Surrogate-model predictions

Crystal, Space group, Case, Method, Remark, Result
4H-SiC, -, F_C-O_C pair, ML-estimated HSE06, shallow levels aren't counted, +2/+1 thermodynamic level (from VBM) 1.56 eV
monoclinic HfO2, -, As on Hf's site next to interstitial O, ML-predicted HSE06, shallow levels aren't counted, (-3/-5) level measured from the valence band maximum 5.32 eV
C (carbon), Fd-3m, complex formed by an O interstitial defect and a vanadium interstitial defect, ML-HSE06 hybrid DFT, shallow levels aren't counted, charge-state transition level (+1/+2) under the CBM 3.83 eV
wurtzite GaN, -, Sn on Ga's site next to interstitial F, ML-estimated HSE06, -, binding energy for all-neutral constituents 3.14 eV
beta-Si3N4, -, Al substituting for Si next to Se in place of one N atom, ML-predicted HSE06, shallow levels aren't counted, 0/-2 level below the conduction band minimum 0.54 eV
YF3, -, "As on interstitial sites [+5], orthorhombic", ML-predicted r2SCAN, -, migration energy 2.34 eV
alpha-Al2O3, R-3c, complex of Li substituting for Al and the Al vacancy, ML-HSE06, shallow levels aren't counted, transition level for 0/-1 relative to the VBM 1.61 eV
cubic In2O3, -, 1NN complex of Zr substituting for In with Ni at an interstitial site, ML-predicted HSE06, -, binding energy (positive if they attract) (between neutral defects) 0.05 eV
TiN, Fm-3m, "vacancy-assisted Mo on N sites (with V_N), rock-salt", ML-r2SCAN, -, migration barrier 3.85 eV
HfZrO4, Pc, "Lu occupying one Hf site and a vacancy on the Hf sublattice on neighbouring sites, an ordered alloy", ML-HSE06, -, binding energy in the neutral charge state 0.81 eV
TiO2, I41/amd, "W(i) with charge +2, anatase", ML-HSE06, -, migration barrier 1.83 eV
zinc-blende AlAs, F-43m, As vacancy directly beside H at an interstitial site, ML-estimated HSE06, -, defect-pair binding energy for v_As(+1) + H_i(+1) → v_As–H_i(+2) 1.49 eV